# Estimates from a network trained on simulations for possibly hypothetical materials

Task: estimate the ML-r²SCAN result for the (001) Ag4 Al1 Ca5 surface in P4/mmm.
Answer: work function 3.46 eV